A fitted model's guesses for possibly hypothetical materials (not first-principles results)

When the Mn3ScSi(30-1) surface (space group C2/m, monoclinic) is calculated with ML-DFT (r2SCAN), the surface energy γ is 1.7 J/m2.
When the SrCd2GeS4(110) surface (space group I-4, tetragonal) is calculated with ML-r2SCAN+rVV10, the surface energy γ is 0.5 J/m2.
We ran ML-DFT (r2SCAN) on the WSn2O4(100) surface (space group P42/mcm, tetragonal) and found that its surface energy γ is 0.3 J/m2.
We ran ML-r2SCAN+rVV10 on the YGd3O(221) surface (space group Pm-3m, cubic) and found that its surface energy γ is 1.2 J/m2.